Estimates from a network trained on simulations for possibly hypothetical materials:

| crystal | theory | remark | density [g/cm³] |
|---|---|---|---|
| amorphous Fe41Co19B22Mo18 | ML-r2SCAN meta-GGA | a learned potential made the glass | 8.13 |